Estimated by a model fitted to DFT

{"compound": "β-Ga2O3", "system": "Hf on Ga's site next to Si on O's site", "method": "ML-predicted HSE06", "remark": "shallow levels aren't counted", "thermodynamic charge transition level (+5/+3) from the valence band [eV]": 1.82}
{"compound": "α-GaN", "system": "interstitial C directly beside a vacant N site", "method": "ML-predicted HSE06", "remark": "shallow levels aren't counted", "0/-1 level, VBM-referenced [eV]": 2.83}
{"compound": "monoclinic ZrO2", "space_group": "P21/c", "system": "C_Zr substitution paired with Ti replacing a Zr atom", "method": "ML-predicted HSE06", "remark": "shallow levels aren't counted", "transition level for -3/-5 relative to the VBM [eV]": 4.97}
{"compound": "bulk hexagonal BN", "system": "Y_B-Be_i complex", "method": "ML-predicted HSE06", "remark": "shallow levels aren't counted", "+2/+1 thermodynamic level (from VBM) [eV]": 2.77}